Estimated by a model fitted to DFT

Formula & Case & Theory & Result \\
\hline
tetragonal ZrO2 & Co interstitial, q = 0 & estimated r2SCAN & hopping barrier for long-range diffusion 1.53 eV \\
3C-SiC & Fe substituting Si and migrating via a Si vacancy [+1] & ML-r2SCAN & migration barrier 5.27 eV \\